To the reader: each result here is what a machine-learned model estimates the named functional would give, not a calculation or measurement. Some random noise has been added.

For a system consisting of Sb substituting for Si at the interface between ZrCu<sub>5</sub> and silicon(111) (remark: an idealized interface), the ML-estimated r2SCAN interface segregation energy (referenced to the dopant inside the semiconductor, negative if the best interface site attracts it) is -0.6 eV.
The table lists the ML-estimated r2SCAN segregation energy (best interface site versus semiconductor bulk, negative values favour pile-up) for a single Hf interstitial at the boundary between silicon(110) and a film of zirconium monosilicide (remark: an idealized interface) as -2.0 eV.
For the Fe_i defect placed at the amorphous yttrium oxide-on-silicon(100) interface (remark: an idealized interface; a learned potential made the glass), the interfacial segregation energy expected from ML-estimated r2SCAN is -0.2 eV.
Density functional theory with ML-estimated r2SCAN puts the best-site segregation energy (interface minus semiconductor interior) for a substitutional As atom sitting between the barium monogermanide (relaxed from COD 2311050) film and the silicon(100) surface (remark: an idealized interface) at about -0.8 eV.
ML-estimated r2SCAN | a substitutional S atom at the interface between TaRh<sub>3</sub> and SiGe(100) (remark: an idealized interface) | bulk-to-interface segregation energy | about -1.4 eV
If ML-estimated r2SCAN is used for substitutional P at the interface between Er<sub>2</sub>Pt and silicon(100) (remark: an idealized interface), the resulting bulk-to-interface segregation energy is -1.54 eV.
Turning to an interstitial Ni atom at the buried interface of magnesium-covered SiGe(100) (remark: an idealized interface), the ML-estimated r2SCAN bulk-to-interface transfer energy (dopant energy at the best interface site minus that in the semiconductor) amounts to -1.4 eV.
The ML-estimated r2SCAN number for the segregation energy (dopant energy at the best interface site minus that inside the semiconductor) of the ZrPt<sub>3</sub> (relaxed from COD 1522858)/germanium(110) heterointerface hosting an interstitial Nb atom (remark: an idealized interface) is -3.1 eV.
The ML-estimated r2SCAN number for the segregation energy (minimum dopant energy over interface sites minus its energy within the semiconductor) of an extra Nb atom between lattice sites at an interface site in the molybdenum/silicon(110) stack (remark: an idealized interface) is about -2.62 eV.
Our ML-estimated r2SCAN estimate of the interfacial dopant segregation energy for interstitial Sc at the interface of SiGe(100) with an overlayer of Sc<sub>3</sub>Si<sub>5</sub> (remark: an idealized interface) is -2.5 eV.
For reference, the ML-estimated r2SCAN solute segregation energy (energy with the dopant at its preferred interface site less that with it in the semiconductor) for the Mg_Ge substitutional defect at the buried interface of Ti<sub>5</sub>Ge<sub>3</sub>-covered germanium(100) (remark: an idealized interface) is -1.5 eV.
Method: ML-estimated r2SCAN; property: interfacial segregation energy; structure: the Ni<sub>2</sub>Ga<sub>3</sub>/silicon(100) heterointerface hosting the P-on-Si substitution (remark: an idealized interface); value: -1.0 eV.
In the case of Bi substituting for Ge at the interface between Ir<sub>2</sub>Si and germanium(100) (remark: an idealized interface), the segregation energy per dopant atom from ML-estimated r2SCAN is about -1.50 eV.
Next is an interstitial Li atom located at the silicon(111)/V<sub>3</sub>Pt boundary (remark: an idealized interface), where ML-estimated r2SCAN puts the interfacial dopant segregation energy at about -0.50 eV.
Question: For the S-on-Si substitution located at the SiGe(100)/trichromium silicide boundary (remark: an idealized interface), what is the minimum segregation energy (interface minus semiconductor interior, at the most favourable site) in ML-estimated r2SCAN? Answer: about -2.10 eV.
At the ML-estimated r2SCAN level, the segregation energy (minimum dopant energy over interface sites minus its energy within the semiconductor) for the LaCu<sub>2</sub>/silicon(111) interface with an extra vanadium atom between lattice sites (remark: an idealized interface) is -1.2 eV.
Property: minimum segregation energy (interface minus semiconductor interior, at the most favourable site); system: the zirconium carbide/silicon(110) interface with Zn on the Si sublattice (remark: an idealized interface); ML-estimated r2SCAN value: about -1.56 eV.
